Machine-learning estimates, not calculations

## monoclinic HfO2 (P21/c), Ta_Hf-Li_i pair
ML-HSE06 results
neutral binding energy: 0.82 eV